Surrogate-model predictions

## Al(111) on Hf-ended SrHfO3(101) (orthorhombic perovskite structure)
ML-predicted r2SCAN+rVV10 results
remark: this method failed a lab check: a work of adhesion's change between two substrates
ideal work of separation (W<sub>sep</sub>): 1.31 J/m^2

## Pm-3m LaPd<sub>3</sub>(111)/4H SiC(0001)A junction
ML-predicted r2SCAN+rVV10 results
remark: this method failed a lab check: work of separation
separation work: 4.07 J/m^2

## I4/mcm Ta<sub>5</sub>Si<sub>3</sub>(110)/I-42d SiO<sub>2</sub>(001) junction
ML-predicted r2SCAN+rVV10 results
remark: this method failed a lab check: work of separation
separation work: 2.73 J/m^2

## I4/mcm Ta<sub>2</sub>Ni(110)/I4/mcm Mo<sub>5</sub>Ge<sub>3</sub>(110) junction
ML-predicted r2SCAN+rVV10 results
separation work: 4.84 J/m^2